Machine-learning estimates, not calculations

Fm-3m PtIn2(110) on Pm-3m YZn(100)
functional: ML-r²SCAN+rVV10
work of separation: 2.5 J m⁻²

P6/mmm NbAu2(10-10) on Fd-3m C(110)
functional: ML-r²SCAN+rVV10
remark: this method failed a lab check: work of separation
work of separation: 5.11 J m⁻²